Approximate values from a learned model for possibly hypothetical materials

Formula  Space group  Method  Interband ε2 (0.75 eV)
Sc2MgPd4Al  R-3m  ML-DFT (r2SCAN)  36